Neural-network predictions for real and hypothetical materials (not calculations):

formula & functional & remark & work of separation (WoS) [J m-2] \\
\hline
Pbcn MgNb2O6(100) on Pm-3m BaZrO3(100) & ML-r2SCAN+rVV10 & this method failed a lab check & 2.0 \\
tetragonal Sn (110) deposited on zinc-blende AlSb (100), fit 2 & ML-r2SCAN+rVV10 & this method failed a lab check & 1.1 \\
hexagonal SrTa₄O₁₁ (101̄2) deposited on cubic LaP (100) & ML-r2SCAN+rVV10 & this method failed a lab check & 1.2 \\
monoclinic PbTi₃O₇ (001) deposited on hexagonal Pd₂Si (101̄0) & ML-r2SCAN+rVV10 & this method failed a lab check & 1.4 \\
hexagonal VB₂ (101̄1) deposited on β-BeO₂H₂ (001), fit 3 & ML-r2SCAN+rVV10 & this method failed a lab check & 0.7 \\
tetragonal Cu₂ZnSiTe₄ (001) deposited on hcp Tl (0001) & ML-r2SCAN+rVV10 & this method failed a lab check & 0.8 \\
tetragonal MnIr (110) deposited on orthorhombic Ag₃Sn (100), fit 3 & ML-r2SCAN+rVV10 & this method failed a lab check & 3.0 \\
P4/nmm ZrS(001) on P3221 SiO2(01-11), fit 3 & ML-r2SCAN+rVV10 & this method failed a lab check & 1.1 \\
rock-salt MgO (100) deposited on monoclinic ZrO₂ (110) & ML-r2SCAN+rVV10 & this method failed a lab check & 1.1 \\
rock-salt LiF (100) deposited on monoclinic Pt₃Si (101̄) & ML-r2SCAN+rVV10 & this method failed a lab check & 0.6 \\
Fm-3m YSe(100) on I41/amd Mo2N(101), fit 3 & ML-r2SCAN+rVV10 & this method failed a lab check & 2.5 \\
cubic KTaO₃ (110) deposited on orthorhombic LaOS (110) & ML-r2SCAN+rVV10 & this method failed a lab check & 0.9 \\
bcc Nb (110) deposited on cubic CsBr (110), fit 2 & ML-r2SCAN+rVV10 & this method failed a lab check & 0.5 \\
P63/mmc Sr(0001) on P6322 BaAl2O4(0001) & ML-r2SCAN+rVV10 & this method failed a lab check & 1.6 \\
monoclinic Y₂Si₂O₇ (010) deposited on tetragonal CoSn₂ (110) & ML-r2SCAN+rVV10 & this method failed a lab check & 1.1 \\
monoclinic PbTi₃O₇ (001) deposited on monoclinic PbTi₃O₇ (100) & ML-r2SCAN+rVV10 & this method failed a lab check & 1.1 \\
cubic SiC₂N₄ (100) deposited on hexagonal MoSe₂ (0001), fit 2 & ML-r2SCAN+rVV10 & this method failed a lab check & 0.2 \\
Fm-3m ScSe(100) on P-3m1 SrMg2Sb2(0001) & ML-r2SCAN+rVV10 & this method failed a lab check & 0.7 \\
cubic HfN (100) deposited on trigonal ZrS₂ (0001) & ML-r2SCAN+rVV10 & this method failed a lab check & 1.7 \\
P63mc CdS(10-10) on Im-3m W(100) & ML-r2SCAN+rVV10 & this method failed a lab check & 2.6 \\
tetragonal YB₄ (001) deposited on hexagonal InGaO₃ (101̄0) & ML-r2SCAN+rVV10 & this method failed a lab check & 2.8 \\
I41/amd Mo2N(001) on Fm-3m HoAs(100) & ML-r2SCAN+rVV10 & this method failed a lab check & 2.0 \\
rhombohedral CdCN₂ (011̄2) deposited on cubic SrTe (100) & ML-r2SCAN+rVV10 & this method failed a lab check & 0.5 \\
orthorhombic ScSi (010) deposited on α-Cr₂O₃ (101̄1) & ML-r2SCAN+rVV10 & this method failed a lab check & 2.4 \\